Surrogate-model predictions

formula & functional & interface separation energy [J/m²] \\
\hline
Nb$_6$C$_5$ (021) (C2/m) deposited on TiIr$_3$ (111) (Pm-3m) & estimated r2SCAN+rVV10 & 4.13 \\
NiB (111) (Cmcm) deposited on Ti$_6$Ge$_5$ (110) (Ibam) & estimated r2SCAN+rVV10 & 3.3 \\